# Surrogate-model predictions for real and hypothetical materials (not simulated directly)

With ML-r²SCAN, we obtain for Rh₄Pd₂Al₃Mn₃ (space group P3m1) a least unscreened plasma energy over polarisations of 3.5 eV. With ML-r2SCAN+rVV10 shifted to the HSE06 gap, we obtain for C₁₈H₁₇BrFBaOS (space group P2₁) an efficiency of an ideal solar cell 0.5 μm thick by direct absorption of 1 %. Calculations on ordered Mg₀.₂₅Zn₀.₇₅Sr (space group P4/mmm) with ML-r²SCAN yield an interband ε2 (2 eV) of 11. Calculations on C₁₈H₁₇ClFPOTe (space group P2₁) with ML-r2SCAN + SOC yield a valence spin splitting of 2.3 meV. With ML-r2SCAN + SOC, we obtain for BiYGeO₅ (space group Pbca) a conduction spin splitting of 0 meV. With ML-HSE06 + SOC, we obtain for the AlₓGa₁₋ₓAs (x = 0.625)/InₓGa₁₋ₓAs (x = 0.4375) heterojunction, pseudomorphic on GaAs₀.₈₇₅P₀.₁₂₅(110) a predicted first layer's gap of 1.9 eV. Calculations on ordered Zn₀.₅Mg₀.₅F₂ (space group Cmmm) (300 K) with ML-r2SCAN+U yield a median lifetime (heat carriers) of 5 ps. Calculations on RhNi₉Co₂Tb₆ (space group P6₃/mmc) with ML-r²SCAN yield a mean sound speed of 2.4 km/s. With ML-r²SCAN, we obtain for lead(II) metavanadate (space group C2/m) a highest polar longitudinal frequency of 1019 cm-1. With ML-r²SCAN, we obtain for V₅SnHf₂S₁₂ (space group P-3m1) an elastic constant (C11) of 123 GPa. Calculations on NaH2As3O9 (space group P-1) with ML-r2SCAN+rVV10 shifted to the HSE06 gap yield an onset of direct absorption at 10 per μm of 6.3 eV. Calculations on Hf₂Ru₂MgIn (space group P4mm) with ML-r²SCAN yield an elastic constant (C33) of 135 GPa. Calculations on orthorhombic terbium manganite (300 K) with ML-r2SCAN+U yield a median free path (heat carriers) of 37 nm. Calculations on SiAg₂TeI₂Br₆ (space group P-1) with ML-r2SCAN+rVV10 yield a net moment of 0.00 μB/atom. Calculations on AuAs3 (space group P21/m) with ML-r2SCAN+rVV10 yield an interband ε2 (1 eV) of 27. With ML-r²SCAN, we obtain for In2Mn3Ga2Te8 (space group P21) a lead of parallel spins over the best other order of -84 meV per magnetic atom. Calculations on Zn₂Mn₄La (space group P4₂/mnm) with ML-r²SCAN yield a magnetisation of 0.01 T. With ML-r2SCAN+U, we obtain for NiAl2GeO6 (space group P-3m1) a magnetisation of 0.00 T. Calculations on Na4SrMo2H3ClO7 (space group P-1) with ML-r²SCAN yield a strongest infrared line of 1910 cm-1. Calculations on Y₃Sn₁₄Sb₁₄Pd₄₂ (space group I4mm) with ML-r²SCAN yield a permittivity at 633 nm (ε2) of 20. Calculations on MoTa₃C₃ (space group R3m) with ML-r²SCAN yield a cohesive energy of 7.9 eV/atom. Calculations on SnRhHo (space group P-62m) with ML-r²SCAN yield a reflectance (633 nm) of 45 %. Calculations on In₄SrO₇ (space group C2/c) with ML-r2SCAN shifted to the HSE06 gap yield an efficiency of an ideal solar cell 0.5 μm thick by direct absorption of 6 %. With ML-r²SCAN, we obtain for Th7Os3 (space group P63mc) an interband ε2 (3 eV) of 15.